Machine-learning estimates, not calculations

* Ta6S(001)/Pd2B(110) junction: estimated r2SCAN+rVV10 ideal work of separation 4.4 J m⁻²
* P63/mmc Ta2GaC(0001) on Fd-3m LaRu2(100): estimated r2SCAN+rVV10 ideal work of separation 4.3 J m⁻²
* CuAl(10-1)/RuAl2(001) junction: estimated r2SCAN+rVV10 (remark: this method failed a lab check: work of separation) ideal work of separation 2.9 J m⁻²
* F-43m BN(100) on I4/mmm Ba2SnO4(001): estimated r2SCAN+rVV10 ideal work of separation 0.9 J m⁻²
* Fm-3m KH(100) on Fm-3m KI(100): estimated r2SCAN+rVV10 ideal work of separation 0.2 J m⁻²
* MoB(001)/Ag3Sn(100) junction: estimated r2SCAN+rVV10 ideal work of separation 2.2 J m⁻²
* Ru(10-10)/RuO2(110) junction: estimated r2SCAN+rVV10 ideal work of separation 2.9 J m⁻²
* P6/mmm YCu5(10-10) on Pbcn BiVO4(010): estimated r2SCAN+rVV10 (remark: this method failed a lab check: work of separation) ideal work of separation 1.9 J m⁻²
* Rb2S(111)/GaP(110) junction: estimated r2SCAN+rVV10 ideal work of separation 0.3 J m⁻²
* P-3m1 Nd2O3(0001) on P21/c BaO2H2(001): estimated r2SCAN+rVV10 ideal work of separation 1 J m⁻²
* Nb(100)/Gd2BiO2(001) junction: estimated r2SCAN+rVV10 ideal work of separation 3.2 J m⁻²
* ErAs(100)/OsP2(101) junction: estimated r2SCAN+rVV10 (remark: this method failed a lab check: work of separation) ideal work of separation 2 J m⁻²